Machine-learning estimates, not calculations

Formula & Case & Functional & Remark & Result \\
\hline
rock-salt MgO & Y in place of one Mg atom beside Li replacing a Mg atom & ML-estimated HSE06 & - & reaction energy gain for Li_Mg(-1) + Y_Mg(+1) → Li_Mg–Y_Mg(0) 0.56 eV \\
polar orthorhombic HfO2 & interstitial Ni atoms with charge +3 & ML-r2SCAN & - & long-range migration barrier 2.96 eV \\
bixbyite Y2O3 & nearest-neighbor pair of substitutional zinc on the yttrium sublattice and lithium replacing an yttrium atom & ML-HSE06 & shallow levels aren't counted & -1/-2 level, VBM-referenced 1.79 eV \\
zinc-blende GaP & N in place of one P atom paired with a Na_Ga substitution & ML-HSE06 & shallow levels aren't counted & position of the -1/-2 level above the VBM 0.59 eV \\